At the ML-r²SCAN+rVV10 level, the As2BeSn (110) surface (space group I-42d) shows a scalar surface stress ½ Tr f (positive if tensile) of 0.52 N/m.